Estimated by a model fitted to DFT

crystal	case	theory	remark	result
alpha-quartz SiO2	Zr atom occupying a Si site beside a Sr atom occupying a Si site	surrogate HSE06	-	charge-conserving binding energy for Sr_Si(+2) + Zr_Si(0) → Sr_Si–Zr_Si(+2) 0.71 eV
wurtzite AlN	I_N-Zn_Al pair	ML-predicted HSE06	shallow levels aren't counted	thermodynamic charge transition level (+2/+1) from the valence band 0.08 eV